The numbers that follow are not calculations or measurements: all are machine-learned estimates of what the specified method would give. Some random noise has been added.

Evaluating the binding energy of the complex for neutral pair from neutral constituents (energy cost of separating the pair) for a pair made of a substitutional Na impurity at the La site and a substitutional Au impurity at the Al site (Na(La)–Au(Al)) in rhombohedral perovskite AlLaO3 with surrogate hybrid DFT (HSE06) gives 1.0 eV.
For Y$_{\mathrm{Sn}}$–S$_{\mathrm{i}}$ in rutile SnO$_{2}$, the binding energy (neutral pair from neutral constituents, isolated defects minus complex) at the surrogate hybrid DFT (HSE06) level of theory is about 1.1 eV.
System: Co at the Ti position neighboring the S interstitial in tetragonal SrTiO3 (I4/mcm, tetragonal); functional: surrogate hybrid DFT (HSE06); binding energy (neutral defects, positive means attraction): 1.4 eV.
The value we adopt for the surrogate hybrid DFT (HSE06) binding energy (positive if they attract) (between neutral defects) of the Cu-F pair (Cu$_{\mathrm{La}}$–F$_{\mathrm{O}}$) in hexagonal lanthanum oxide is about 4.1 eV.
Surrogate hybrid DFT (HSE06) puts the binding energy E$_{b}$ (energy released on pairing) for neutral pair from neutral constituents for the (Cr$_{Cd}$ + In$_{Cd}$) complex in CdTe at 0.1 eV.
Within the surrogate hybrid DFT (HSE06) approximation, the binding energy (positive if they attract) (between neutral defects) for a F-on-O substitution neighboring a N-on-O substitution (F_O–N_O) in bromellite (beryllium monoxide) takes the value 5.9 eV.
With exchange and correlation described by surrogate hybrid DFT (HSE06), the binding energy (> 0 is attractive) for neutral pair from neutral constituents for a Hf(i)-Co(i) pair in fluorite ceria is 0.83 eV.
